(11-26) ZnGe4Se5 surface in R3m, rhombohedral by an ML model of the study of adsorption in HSE06+D4 (starting from r2SCAN+rVV10's structures) -> adsorption energy ΔE_S calculated with HSE06+D4 0.22 eV
(111) Rh3MnSc4Y2 surface in Pmm2, orthorhombic by an ML model of the study of adsorption in HSE06+D4 (starting from r2SCAN's structures) -> OH adsorption energy (HSE06+D4) -2.57 eV
(11-21) LaMgAs surface in P-62m, hexagonal by ML-DFT (r2SCAN) -> ΔE_ads(H2O) at the r²SCAN level -1.14 eV
(10-14) ordered GeS0.5Se0.5 surface in R-3m, rhombohedral by ML-RPBE -> RPBE-calculated hydrogen adsorption energy ΔE_H* 0.69 eV
(211) PtCoFeMn surface in F-43m, cubic by ML-DFT (r2SCAN) -> ΔE_ads(H2O) at the r²SCAN level -0.66 eV
(011) Ga2Ti5Te2 surface in Cmce, orthorhombic by ML-RPBE -> RPBE-calculated nitrogen adsorption energy ΔE_N* -2.27 eV
(010) Ca2MgSe3 surface in Imm2, orthorhombic by ML-RPBE -> RPBE-calculated hydrogen adsorption energy ΔE_H* 1.83 eV
(103) Ru9Cu3Sc2Zr15 surface in Cmme, orthorhombic by ML-RPBE -> RPBE-calculated oxygen adsorption energy ΔE_O* -2.87 eV
(010) SnS3 surface in Cmcm, orthorhombic by ML-DFT (r2SCAN) -> r²SCAN ΔE_ads(H) 0.53 eV
(021) Sn2CuMn2 surface in Pmma, orthorhombic by ML-RPBE -> RPBE-calculated oxygen adsorption energy ΔE_O* -0.38 eV
(100) Ni2Sc4C surface in Fd-3m, cubic by ML-RPBE -> RPBE-calculated oxygen adsorption energy ΔE_O* -2.97 eV
BaCaMgNi3B2 in I4/mmm, (103) surface by ML-RPBE -> RPBE-calculated nitrogen adsorption energy ΔE_N* -1.04 eV